{"formula": "La₃Al₃Si₃Ag₂Ir₂", "sg": "I4/mmm, #139", "xc": "ML-r2SCAN", "ω_p [eV]": 3.3}
{"formula": "Ca2Ge2Bi", "sg": "Cmmm", "xc": "ML-r2SCAN, from the Fermi surface", "directionally averaged Drude plasma energy [eV]": 4.3}
{"formula": "K₄Ag₃Cl₁₀", "sg": "I4/mmm, #139", "xc": "ML-r2SCAN+rVV10", "ω_p [eV]": 2.6}
{"formula": "Ca₃Pt₂", "sg": "R3̄, #148", "xc": "ML-r2SCAN", "ω_p [eV]": 2.5}
{"formula": "TaMnNi₆", "sg": "P4/mmm, #123", "xc": "ML-r2SCAN", "ω_p [eV]": 2.8}
{"formula": "CaCu8Sn3", "sg": "P3m1", "xc": "ML-r2SCAN", "ω_p [eV]": 4.1}
{"formula": "Sr₅InGa₂", "sg": "I4/mcm, #140", "xc": "ML-r2SCAN", "ω_p [eV]": 1.8}
{"formula": "MgCu2Au4", "sg": "I4/mmm", "xc": "ML-r2SCAN", "ω_p [eV]": 6.4}
{"formula": "TaNb₃V₈P₆C₆", "sg": "P2/m, #10", "xc": "ML-r2SCAN", "ω_p [eV]": 3.1}
{"formula": "Sr₄Mg₂Ag₉As₂Au₃", "sg": "P6₃/mmc, #194", "xc": "ML-r2SCAN", "ω_p [eV]": 3.2}
{"formula": "Y₂Ru₃Ga", "sg": "P2/m, #10", "xc": "ML-r2SCAN", "ω_p [eV]": 3.4}
{"formula": "La₂NiPt₃Si₄", "sg": "P6̄, #174", "xc": "ML-r2SCAN", "ω_p [eV]": 3.9}
{"formula": "Ca4LaAg5", "sg": "P4/mmm", "xc": "ML-r2SCAN", "ω_p [eV]": 4.8}
{"formula": "Sr₃Ag₄Al₄", "sg": "C2/m, #12", "xc": "ML-r2SCAN", "ω_p [eV]": 3.6}
{"formula": "MnNi₂Ge₃", "sg": "P4/nmm, #129", "xc": "ML-r2SCAN", "ω_p [eV]": 3.8}
{"formula": "Ca2Au3Pd2", "sg": "Cmcm", "xc": "ML-r2SCAN", "ω_p [eV]": 3.8}
{"formula": "TiMoN₂", "sg": "Imm2, #44", "xc": "ML-r2SCAN", "ω_p [eV]": 1.3}
{"formula": "Ti₃Ni₂Pd₂As₄", "sg": "Pm, #6", "xc": "ML-r2SCAN", "ω_p [eV]": 1.0}
{"formula": "LaY₂Ga₁₀Si₈", "sg": "Pm, #6", "xc": "ML-r2SCAN", "intraband plasma energy at the r2SCAN level [eV]": 3.4}
{"formula": "La₄GaAl₃", "sg": "Pmm2, #25", "xc": "ML-r2SCAN", "ω_p [eV]": 2.2}
{"formula": "LaYbNiN", "sg": "I4/mcm", "xc": "ML-r2SCAN", "ω_p [eV]": 2.7}
{"formula": "TeCrPdAl", "sg": "Fmmm, #69", "xc": "ML-r2SCAN", "ω_p [eV]": 2.6}
{"formula": "Ti6TaIr5", "sg": "Immm", "xc": "ML-r2SCAN", "ω_p [eV]": 3.6}
{"formula": "Sc₅Pt₆Ga", "sg": "Immm, #71", "xc": "ML-r2SCAN", "ω_p [eV]": 4.9}
{"formula": "MgTa₆Ge₆", "sg": "Immm, #71", "xc": "ML-r2SCAN", "ω_p [eV]": 2.8}
{"formula": "Ba3PdIn3Sn2", "sg": "P-62m", "xc": "ML-r2SCAN", "ω_p [eV]": 2.8}
{"formula": "BaCu4C4", "sg": "P42/n", "xc": "ML-r2SCAN", "ω_p [eV]": 2.7}
{"formula": "BaLa2Cu3Ni8Ge4", "sg": "R-3m", "xc": "ML-r2SCAN", "ω_p [eV]": 3.5}
{"formula": "Si₂SnGe", "sg": "P1̄, #2", "xc": "ML-r2SCAN", "ω_p [eV]": 1.8}
{"formula": "Pd₃Pb₃Bi₄", "sg": "I4/m, #87", "xc": "ML-r2SCAN+rVV10", "ω_p [eV]": 3.7}
{"formula": "CuHg3Se4", "sg": "I-42m", "xc": "ML-r2SCAN", "ω_p [eV]": 2.4}
{"formula": "Ca₂In₈Ga", "sg": "P1̄, #2", "xc": "ML-r2SCAN", "ω_p [eV]": 5.1}